Every entry in this file is a machine-learned estimate of what the listed functional would return, not a calculated or measured result. Some random noise has been added.

The surrogate HSE06 data give the neutral-state binding energy for a vacancy left by a missing Te atom in the first coordination shell of a single Sb atom replacing Mo in monolayer MoTe2 as about 1.9 eV.
In the surrogate HSE06 description of the nearest-neighbour configuration of an interstitial Ni atom and one Ni atom in an interstitial position in BN (P63/mmc) (remark: all defects neutral), the pairwise binding energy is 2.5 eV.
Density functional theory with surrogate HSE06 puts the pair binding energy for a single Ta interstitial immediately neighbouring Si at a site normally held by O in TiO2 (I41/amd) (remark: all defects neutral) at 0.0 eV.
The surrogate HSE06 data give the neutral-state binding energy for quartz-type GeO2 with an interstitial O atom sitting right next to Zn at a site normally held by Ge as 2.1 eV.
Turning to the N interstitial as a nearest neighbour of the Co interstitial in zinc-blende GaAs, the surrogate HSE06 neutral complex binding energy amounts to about 1.9 eV.
Estimated pair binding strength (energy by which the neutral pair lies below its separate neutral constituents) for the Ti_i defect paired with one Au atom in an interstitial position at nearest-neighbour distance in zinc-blende GaSb (surrogate HSE06): about 0.99 eV.
For the nearest-neighbour pair of B at an interstitial site and interstitial O in SnO2, we find the surrogate HSE06 neutral-pair binding energy (positive when the pair is more stable than its separate neutral parts) to be 2.48 eV.
Checked the surrogate HSE06 defect binding energy (pair and separate parts all uncharged, positive means bound) for the V_Zn defect and Pd occupying one Zn site on neighbouring sites in zinc-blende ZnSe and got 1.8 eV.
Q: What is the surrogate HSE06 pair binding energy (energy of the isolated neutral defects minus that of the neutral pair) for a complex of a single P atom replacing Te and an interstitial Ru atom at nearest-neighbour separation in CdTe? A: about 1.7 eV.
[surrogate HSE06] The neutral-state binding energy for the H_Se substitutional defect in the first coordination shell of an adsorbed W atom in monolayer WSe2 is 1.9 eV.
The predicted complex binding energy (sum of the two neutral formation energies minus that of the neutral pair) for a complex of Pd at an interstitial site and the S interstitial at nearest-neighbour separation in ZnS (F-43m), using surrogate HSE06, is 1.7 eV.
Our surrogate HSE06 estimate of the association energy (energy released on pairing, with all species neutral) for substitutional Si on the Ga site and Zn at an interstitial site on neighbouring sites in GaSb (F-43m) is 0.3 eV.
For a pair of adjacent defects in monolayer WSe2 comprising one As atom in place of a host Se atom and the Na adatom, the surrogate HSE06 pair dissociation energy (energy needed to split the neutral pair into isolated neutral defects) is 2.2 eV.
The entry for one C atom in place of a host O atom and substitutional P on the Ga site side by side in β-Ga2O3 records the surrogate HSE06 binding energy (cost of moving the two defects far apart, all species neutral) as about 1.5 eV.
